Machine-learning estimates, not calculations

* film of NaH(100) on tetragonal GeO2(110): ML-estimated r2SCAN+rVV10 interfacial work of separation 0.6 J/m2
* I4/mcm Ta2Ni(110) on Fm-3m ZrC(100): ML-estimated r2SCAN+rVV10 interfacial work of separation 3.59 J/m2
* interface between Pt3Sn(111) and Zr-terminated 211 MAX-type Zr2SnC(0001): ML-estimated r2SCAN+rVV10 (remark: this method has passed no lab check, and failed one on pairs that react) interfacial work of separation 4.61 J/m2
* P6/mmm ThNi2(10-10) on I-42d AgAlTe2(103): ML-estimated r2SCAN+rVV10 (remark: this method failed a lab check: work of separation) interfacial work of separation 2.54 J/m2
* film of HfSi(001) on Y3Ge4(001): ML-estimated r2SCAN+rVV10 interfacial work of separation 2.1 J/m2
* film of Nb(111) on NiCl2(0001): ML-estimated r2SCAN+rVV10 (remark: this method failed a lab check: work of separation) interfacial work of separation 0.68 J/m2
* film of FePd(101) on HfIr3(100): ML-estimated r2SCAN+rVV10 interfacial work of separation 4.31 J/m2
* Pm-3m ZrRu(110) on I-42d CuGaS2(110): ML-estimated r2SCAN+rVV10 (remark: this method failed a lab check: work of separation) interfacial work of separation 2.39 J/m2
* film of LaPt2(111) on YbIn(111): ML-estimated r2SCAN+rVV10 interfacial work of separation 2.54 J/m2
* Cu3Au(111) on HfSi2(101) (C49 structure): ML-estimated r2SCAN+rVV10 (remark: this method has passed no lab check, and failed one on pairs that react) interfacial work of separation 2.67 J/m2
* film of HoTl(111) on CdF2(110): ML-estimated r2SCAN+rVV10 (remark: this method failed a lab check: work of separation) interfacial work of separation 2.92 J/m2
* Fd-3m MgRh2O4(100) on Pm-3m BaSnO3(100): ML-estimated r2SCAN+rVV10 interfacial work of separation 2.21 J/m2
* film of HfSi(001) on LiGa(110): ML-estimated r2SCAN+rVV10 interfacial work of separation 1.93 J/m2
* film of InGaN2(100) [wurtzite (11-20)] on ScF3(100): ML-estimated r2SCAN+rVV10 interfacial work of separation 1.48 J/m2
* film of RuAl(100) on Pt2B(0001): ML-estimated r2SCAN+rVV10 interfacial work of separation 4.13 J/m2
* C2/c Cu6Sn5(001) on I4/m Ti5Se4(110): ML-estimated r2SCAN+rVV10 interfacial work of separation 1.11 J/m2
* film of Cr(110) on cubic C(111): ML-estimated r2SCAN+rVV10 (remark: this method failed a lab check: work of separation) interfacial work of separation 5.26 J/m2
* film of TiGa3(112) on Sb2Te3(0001): ML-estimated r2SCAN+rVV10 (remark: this method failed a lab check: work of separation) interfacial work of separation 0.77 J/m2
* film of ZrTe3(001) on BeTe(100): ML-estimated r2SCAN+rVV10 (remark: this method failed a lab check: work of separation) interfacial work of separation 0.41 J/m2
* film of Au(110) on Zr5Al3C(10-11): ML-estimated r2SCAN+rVV10 interfacial work of separation 3.76 J/m2
* Pm-3m VIr3(100) on P6/mmm TiB2(10-12): ML-estimated r2SCAN+rVV10 interfacial work of separation 5.45 J/m2
* interface between Rh(001) and antifluorite-type Li2O(111): ML-estimated r2SCAN+rVV10 (remark: this method failed a lab check: a work of adhesion's change between two substrates) interfacial work of separation 1.05 J/m2
* film of LaMg(100) on ScB2(10-11): ML-estimated r2SCAN+rVV10 interfacial work of separation 2.14 J/m2
* Fm-3m AcH2(110) on I-42d SiO2(100): ML-estimated r2SCAN+rVV10 (remark: this method failed a lab check: work of separation) interfacial work of separation 2.27 J/m2